LaPtGe (space group I41md), (105) surface by an ML model of the study of adsorption in HSE06+D4 (starting from r2SCAN+rVV10's structures) => adsorption energy of S by HSE06+D4 -2.38 eV
amorphous Ge20Si16Se64 by ML-r2SCAN+D3 (remark: a learned potential made the glass) => predicted gap without tail states 1.88 eV
Sc4Sb2TeSe (space group P2/m) by ML-DFT-r2SCAN => plasma frequency 3.79 eV
Pb₃ZnNb₂O₉ (lead zinc niobium oxide) (space group No. 164) by ML-DFT-r2SCAN => static dielectric constant 165
Y₃SrGe (yttrium strontium germanide) (space group No. 65) by ML-DFT-r2SCAN => plasma frequency 1.59 eV
InAlB₂O₆ (space group No. 148), evaluated at temperature T = 300 K by ML-DFT-r2SCAN => isotopically pure lattice thermal conductivity 19.2 W/(m K)
GeVO₄ (space group No. 82) by ML-r2SCAN+U => predicted band gap 1.33 eV
Fr2UP4S15 (space group Pnma) by ML-r2SCAN and r2SCAN+rVV10 => electronic permittivity 4.34
BiCO3 (space group R3m), (0001) surface by ML-DFT-r2SCAN => ionization energy 5.27 eV
ZnSiAs₂ (100) on top of GaAs (100) by ML-r2SCAN+rVV10 (remark: this method failed a lab check) => work of separation 1.84 J/m²
RbLuS₂ (101̄4) on top of orthorhombic BiVO₄ (001) by ML-r2SCAN+rVV10 (remark: this method failed a lab check) => work of separation 0.75 J/m²
intermetallic Mn₅Rh₆Ga (space group No. 129) by ML-DFT-r2SCAN => formation energy -0.54 eV/atom
CoGe (110) contact to WO₃ (001) by ML-r2SCAN+rVV10 with HSE06 band edges (remark: this method failed a lab check) => electron barrier -0.66 eV
TiS₂/1L h-BN junction by ML-r2SCAN+rVV10 => unrelaxed work of separation 0.27 J/m²
Sr₄Cu₂O₇ (strontium copper oxide) (space group No. 14), substitutional Cl impurity at the O site by ML-r2SCAN with HSE06 band edges (remark: further charges may be stable) => transition level above valence band (+1/0) 1.32 eV
Sr15AsRh2N6 (space group P6/mmm) by ML-DFT-r2SCAN => plasma frequency 1.37 eV
Hg₂CdZnSe₄ (mercury cadmium zinc selenide) (space group No. 121), substitutional In impurity at the Cd site by ML-r2SCAN with HSE06 band edges (remark: further charges may be stable) => transition level above valence band (+1/0) 0.76 eV
PtIn₃Br₁₀Cl (space group No. 1) by ML-r2SCAN and r2SCAN+rVV10 => electronic permittivity 3.61
glassy Nb₄B₁₃P₈₃ (at.%) by ML-DFT-r2SCAN (remark: a learned potential made the glass; the modulus is about 15% above a fully relaxed glass's) => Young's modulus 63 GPa
K₂SiAs₂ (space group No. 62), (101) slab, from the bulk band edges by ML-r2SCAN+rVV10 => ionization energy 2.86 eV
intermetallic Nb₃CuAu₂In₃ (space group No. 189) by ML-DFT-r2SCAN => bulk modulus 145 GPa
NbGe₅ (niobium germanide) (space group No. 123) by ML-DFT-r2SCAN => predicted band gap 0.00 eV
glassy Al₂₅Hf₂₁Se₅₄ (at.%) by ML-r2SCAN with HSE06's shift (remark: a learned potential made the glass; this method failed a lab check) => predicted Tauc gap 2.49 eV
Na2ZnGeB2S7 (space group Pc), (210) surface by ML-DFT-r2SCAN => surface energy 0.37 J/m2
In₀.₅₆₂₅Al₀.₂₅Ga₀.₁₈₇₅As/In₀.₆₂₅Ga₀.₃₇₅As₀.₃₇₅P₀.₆₂₅ interface, strained to InP (001) by ML-HSE06+SOC (remark: this method failed a lab check) => electron barrier from the first layer into the second 0.01 eV
intermetallic LaMg₁₄Al (space group No. 38) by ML-DFT-r2SCAN => phonon-limited resistivity at 300 K 26.0 μΩ cm
Cs2TiF6 (space group R3) by ML-DFT-r2SCAN => bulk modulus 17.4 GPa
LaMoN₃ (lanthanum molybdenum nitride) (space group No. 33), La diffusion via vacancies, ion charge: 2, path: the easiest by ML-HSE06 on a learned potential's paths => migration barrier 2.67 eV
Sc₆PO₄ (space group No. 63) by ML-DFT-r2SCAN => formation energy -2.63 eV/atom
film of K₃Sb (101̄0) on SiO₂ (110) (I4̄2d) by ML-r2SCAN+rVV10 with HSE06 band edges => valence offset (film less substrate) 5.73 eV
CaMnV₂O₈ (calcium manganese vanadium oxide) (space group No. 12) by ML-DFT-HSE06 => electronic permittivity 4.28
Co (space group Im-3m), dilute Cr solute by ML-DFT-r2SCAN => heat of solution from its element 0.29 eV